A fitted model's guesses (not calculations).

ML-r²SCAN with HSE06 band edges run on TiBa2Ge2O8 [P4bm, no. 100], barium vacancy (V_Ba), optimal growth conditions for forming the defect (remark: further charges may be stable) finished: E_form (EF at midgap) = 1.9 eV
ML-r²SCAN+rVV10 with HSE06 band edges run on Ca5Te3Se2 [P3, no. 143], scandium on the calcium site (Sc_Ca), optimal growth conditions for forming the defect (remark: further charges may be stable) finished: E_form (EF at midgap) = -0.1 eV
ML-r²SCAN with HSE06 band edges run on RbBS3 [P21/c, no. 14], oxygen on the sulfur site (O_S), optimal growth conditions for forming the defect (remark: further charges may be stable) finished: E_form (EF at midgap) = 0.6 eV
ML-r²SCAN with HSE06 band edges run on C42H30N2O2 [P-1], interstitial O, in the growth that favours it most (remark: further charges may be stable) finished: E_form (EF at midgap) = 1.6 eV